Surrogate-model predictions

ML-estimated r2SCAN+rVV10 predicts that the Ta<sub>3</sub>Al<sub>2</sub>C(100) (P4<sub>1</sub>32)/Bi<sub>2</sub>Ru<sub>2</sub>O<sub>7</sub>(100) (Fd-3m) interface has a work of separation of 4.21 J/m².
ML-estimated r2SCAN+rVV10 gives the ErMg(100) (Pm-3m)/ZnCN<sub>2</sub>(110) (I-42d) interface (remark: this method failed a lab check: work of separation) a work of separation of 1.95 J/m².
ML-estimated r2SCAN+rVV10 predicts that the InTaO<sub>4</sub>(010) (P2/c)/ZnO<sub>2</sub>H<sub>2</sub>(101) (P2<sub>1</sub>2<sub>1</sub>2<sub>1</sub>) interface has a work of separation of 0.98 J/m².
ML-estimated r2SCAN+rVV10 gives the HoS(100) (Fm-3m)/Ir<sub>3</sub>Si(110) (I4/mcm) interface a work of separation of 3.04 J/m².
ML-estimated r2SCAN+rVV10 gives the InP(110) (F-43m)/Sm<sub>2</sub>O<sub>2</sub>S(01-11) (P-3m1) interface a work of separation of 0.5 J/m².
ML-estimated r2SCAN+rVV10 gives the Co<sub>2</sub>MnSi(111) (Fm-3m)/AgCuS(001) (Cmcm) interface (remark: this method failed a lab check: work of separation) a work of separation of 2.82 J/m².
ML-estimated r2SCAN+rVV10 predicts that the Nb<sub>3</sub>B<sub>4</sub>(001) (Immm)/YB<sub>2</sub>(10-11) (P6/mmm) interface has a work of separation of 3.59 J/m².
ML-estimated r2SCAN+rVV10 predicts that P21/c Pt5Se4(001) on Cmcm BaZnOS(110) (remark: this method failed a lab check: work of separation) has a work of separation of 0.9 J/m².
ML-estimated r2SCAN+rVV10 predicts that P-3m1 Sc2C(10-10) on I41/amd GdVO4(100) (remark: this method failed a lab check: work of separation) has a work of separation of 2.04 J/m².
ML-estimated r2SCAN+rVV10 gives R-3c TeO3(01-12) on Pbcn Rh2O3(001) a work of separation of 2.38 J/m².
ML-estimated r2SCAN+rVV10 gives the Co<sub>2</sub>Si(001) (Pnma)/TlF(100) (Pbcm) interface (remark: this method failed a lab check: work of separation) a work of separation of 0.75 J/m².
ML-estimated r2SCAN+rVV10 gives C2/m CoGe(100) on P-421m BaSe3(001) (remark: this method failed a lab check: work of separation) a work of separation of 1.46 J/m².
ML-estimated r2SCAN+rVV10 gives Fddd TiGe2(010) on P63/mmc Ru(10-10) a work of separation of 4.15 J/m².
ML-estimated r2SCAN+rVV10 predicts that the YbSi<sub>2</sub>(11-20) (P6/mmm)/BeTe(111)B (F-43m) interface (remark: this method failed a lab check: work of separation) has a work of separation of 1.26 J/m².
ML-estimated r2SCAN+rVV10 gives Sr(001) on Li3PO4(110) (lithiophosphate structure) (remark: this method failed a lab check: a work of adhesion's change between two substrates) a work of separation of 0.51 J/m².
ML-estimated r2SCAN+rVV10 gives the Cu<sub>2</sub>CdSiS<sub>4</sub>(110) (Pmn2<sub>1</sub>)/LuPO<sub>4</sub>(110) (I4<sub>1</sub>/amd) interface a work of separation of 0.56 J/m².
ML-estimated r2SCAN+rVV10 gives the CuAl<sub>2</sub>(211) (I4/mcm)/AlP(110) (F-43m) interface (remark: this method failed a lab check: work of separation) a work of separation of 1.34 J/m².
ML-estimated r2SCAN+rVV10 predicts that the TiO(201) (C2/m)/Ni(100) (Fm-3m) interface has a work of separation of 3.21 J/m².
ML-estimated r2SCAN+rVV10 gives the YbSi<sub>2</sub>(11-20) (P6/mmm)/Pd(111) (Fm-3m) interface a work of separation of 3.94 J/m².
ML-estimated r2SCAN+rVV10 gives the TaB<sub>2</sub>(10-11) (P6/mmm)/Cd(10-11) (P6<sub>3</sub>/mmc) interface a work of separation of 1.69 J/m².
ML-estimated r2SCAN+rVV10 predicts that the Th(111) (Fm-3m)/WSi<sub>2</sub>(001) (I4/mmm) interface has a work of separation of 3.55 J/m².
ML-estimated r2SCAN+rVV10 gives P6/mmm TaB2(0001) on Pm-3m YAg(100) a work of separation of 4.3 J/m².
ML-estimated r2SCAN+rVV10 predicts that P6/mmm TaB2(0001) on P42/mnm TiO2(101) (remark: this method failed a lab check: work of separation) has a work of separation of 3.18 J/m².
ML-estimated r2SCAN+rVV10 predicts that the NiSb(10-11) (P6<sub>3</sub>/mmc)/Bi<sub>2</sub>Se<sub>3</sub>(0001) (R-3m) interface (remark: this method failed a lab check: work of separation) has a work of separation of 0.93 J/m².